Estimates, from a fitted model

For each compound: ML-estimated high-frequency dielectric constant; ML-estimated Debye temperature θ_D [K]; ML-estimated band gap [eV]
V$_2$SmBrO$_9$ 4.16 330 2.7
MnBi$_{0.17}$Sb$_{1.83}$Te$_4$ 30.1 170 0.18
Ti$_2$K$_5$F$_{13}$ 2.05 310 5.1
InTlO2 5.8 240 2.4
FeSiF₆ (space group P1̄) 1.95 410 4.6
Fe$_4$ZrP$_{12}$ 20.9 680 0.22
NaAlS2 3.83 320 4.3
Ba$_{1.83}$Mg$_{0.2}$Nb$_{1.8}$O$_{6.39}$ 4.52 400 3.7
NbCsSb$_2$ 9.4 140 0.74
strontium zinc niobate (Sr$_3$ZnNb$_2$O$_9$) 4.43 400 3.8
CdB$_2$Se$_6$ (space group No. 64) 6.6 190 2.0
AsSbTeSe2 31.7 190 0.60
Na3TbTeCl10 3.01 180 3.4
Ta$_2$Ni$_4$O$_9$ 4.60 490 3.4
TcF$_{0.04}$Br$_{3.96}$ 5.2 130 1.3
SnTi$_2$Se$_6$ (space group No. 146) 14.2 210 0.28
ScH$_{0.3}$F$_{2.7}$ 2.28 470 8.5
ScYbF$_6$ 1.98 360 5.1
Pb$_3$Ta$_2$MgO$_9$ 5.6 330 3.7
NaSb$_2$O$_5$ 3.58 450 3.3
InCo$_2$N$_3$ (space group No. 186) 12.4 420 0.71
K6RbBeMg3H15 2.96 420 4.7
Pt$_{0.08}$Cu$_{0.92}$O 7.7 340 1.3
KFe$_{0.98}$Au$_{0.02}$Mo$_2$O$_8$ 3.74 290 2.2
Ti$_{0.9}$Ge$_{0.1}$O$_2$ 5.7 670 3.2
vanadium(V) sulfide (V$_2$S$_5$) 9.8 330 0.79
PbZr0.54Ti0.46O3 5.8 300 3.6
Fe0.7Cu0.3Cr2S4 (space group Fd-3m) 12.0 380 0.75
BiAl₃O₆ 3.53 480 3.8
CuCsNO$_3$ 2.96 190 2.3
GaTlO$_2$ 4.57 240 3.2
Ga$_2$Ge$_2$P$_4$Se$_{15}$ 6.8 180 2.0